# Values estimated by a neural network for known or invented materials (not first-principles results)

formula  symmetry  method  high-frequency dielectric constant
tetragonal PtTi₂O₆  P4₂/mnm  ML-DFT (r2SCAN)  7.74